- Co-Ir-Ru compound Co2Ir3Ru3 (Cmmm): ML-r²SCAN B0 302 GPa
- Ca-Pd-Ga compound CaPd3Ga2 (P6/mmm): ML-r²SCAN B0 117 GPa